A fitted model's guesses (not simulated directly)

At the ML-DFT (r2SCAN) level, Nb3Au on BeTe(001) shows an energy per unit interface area of 0.99 J/m2.
At the ML-DFT (r2SCAN) level, scandium diboride/aluminum phosphide (110) shows an energy per unit interface area of 1.19 J/m2.
According to ML-DFT (r2SCAN), Ta2AlC/germanium (111) has an energy per unit interface area of 0.64 J/m2.
According to ML-DFT (r2SCAN), molybdenum monoboride/AlGaN2 (10-10) has an energy per unit interface area of 2.55 J/m2.
At the ML-DFT (r2SCAN) level, Y3Si5/SiGe (100) shows an energy per unit interface area of 0.73 J/m2.
At the ML-DFT (r2SCAN) level, Y5Ge3/InGaAs2 (001) shows an energy per unit interface area of -1.08 J/m2.
According to ML-DFT (r2SCAN), ZrCr2 on CdS(0001) has an energy per unit interface area of -0.79 J/m2.
According to ML-DFT (r2SCAN), yttrium monosulfide/gallium nitride (0001) has an energy per unit interface area of 0.72 J/m2.